We used a machine-learned model to estimate what the named method would give for every value below; these are not calculations or measurements. Some random noise has been added.

Method: ML-r2SCAN; property: segregation energy (best interface site versus semiconductor bulk, negative values favour pile-up); structure: the W_i defect sitting between the RuB2 (relaxed from COD 1510818) film and the Ge(001) surface (remark: an idealized interface); value: -3.22 eV.
[ML-r2SCAN+rVV10] The relaxed work of separation (impurity left on the energetically preferred surface) for Pd-ended PdCoO2(0001) (delafossite structure) coated with Pt3Sn(111), with 5.6 atoms of C per square nanometre at the boundary (remark: this method has passed no lab check, and failed one on pairs that react) is 3.83 J/m2.
With the ML-HSE06 functional, the total binding energy for the dopant-decorated vacancy Zn2GaV in Si (Fd-3m) (remark: all defects neutral) works out to 5.1 eV.
For reference, the ML-HSE06 association energy (energy released on pairing, with all species neutral) for Se substituting for As with Si occupying one As site as its nearest neighbour in In0.5Ga0.5As, with In and Ga in alternate (001) planes (the real alloy is mostly random) is about 0.83 eV.
The value we adopt for the ML-HSE06 binding energy (separated minus paired, all defects neutral) of Sn on the Ge sublattice in the first coordination shell of Zr at a site normally held by Si in SiGe, ordered as zinc blende (the real alloy is random) is 0.5 eV.
Going by ML-HSE06, the pair binding energy (energy of the isolated neutral defects minus that of the neutral pair) for a single vanadium interstitial with one S atom in an interstitial position as its nearest neighbour in SrTiO3 should be 3.2 eV.
Note that the ML-r2SCAN interfacial work of separation for Pb(001)/Ta-ended aluminium diboride-type TaB2(0001) with 9.1e14 N atoms per square centimetre between film and substrate (remark: not checked against measurements) is 0.5 J/m².
Our ML-HSE06 estimate of the pair binding energy (energy of the isolated neutral defects minus that of the neutral pair) for interstitial Na and a single Li interstitial on neighbouring sites in Si is 0.7 eV.
ML-r2SCAN predicts the work of separation (relaxed, with the impurity staying on whichever surface gives the lower energy) for the Co(0001)/ThO2(111) (fluorite structure) interface with 10.6 atoms of B per square nanometre (remark: not checked against measurements) to be 1.58 J/m2.
With ML-HSE06, the interstitial trapping energy (energy before capture minus energy after, neutral charge states throughout) for silicon containing one F atom in an interstitial position attached to a vacant site bordered by three Te in substitutional positions is 2.9 eV.
The ML-r2SCAN data give the segregation energy (dopant energy at the best interface site minus that inside the semiconductor) for a single C atom replacing Si at the interface between Cr3Si and SiGe(001) (remark: an idealized interface) as about -2.10 eV.
System: monolayer WS2 containing the Ge_W substitutional defect and the V_W defect as nearest neighbours; functional: ML-HSE06; association energy (energy released on pairing, with all species neutral): about 1.1 eV.
With exchange and correlation described by ML-r2SCAN, the dopant segregation energy (positive if the dopant prefers the semiconductor interior to every interface site) for Fe at an interstitial site sitting between the Pd film and the SiGe(001) surface (remark: an idealized interface) is -1.8 eV.
Property: binding energy (cost of moving the two defects far apart, all species neutral); system: an interstitial Pt atom with In occupying one Ti site as its nearest neighbour in SrTiO3 (I4/mcm); ML-HSE06 value: about 3.48 eV.
Next is the first-neighbour pair formed by one Au atom adsorbed on the sheet and an extra Li atom on the monolayer in monolayer MoTe2, where ML-HSE06 puts the pairing energy (isolated neutral defects minus neutral pair, positive if bound) at 1.26 eV.
